amorphous Sb57La25Y18 oxide; ML-r2SCAN+rVV10 (remark: a learned potential made the glass); mass density ρm 5.80 g/cm³
GaPuSe3S2 (Cmmm, no. 65); ML-r²SCAN; ΔHf -0.99 eV/atom
Ni2GaTe6 (R-3, no. 148); ML-r2SCAN+rVV10; predicted energy gap 0.00 eV
non-crystalline Te62S38; ML-r2SCAN+rVV10 (remark: a learned potential made the glass); mass density ρm 4.75 g/cm³